ML-r²SCAN with HSE06 band edges gives the Ag interstitial in TiO(SO<sub>4</sub>) (Pna2<sub>1</sub>, No. 33) (growth conditions most conducive to defect formation) (remark: further charges may be stable) a defect formation energy with E<sub>F</sub> halfway between the VBM and CBM of 0.3 eV.

ML-r²SCAN+rVV10 predicts that Bi<sub>2</sub>CaZrO<sub>6</sub> (I-42d, No. 122) has a predicted bandgap energy of 2.8 eV.

ML-r²SCAN+U predicts that Rh<sub>5</sub>O<sub>8</sub> (P-1, No. 2) has a predicted bandgap energy of 0.0 eV.

ML-DFT-r2SCAN predicts that the zinc-blende MgS(100) surface has an IP of 6.1 eV.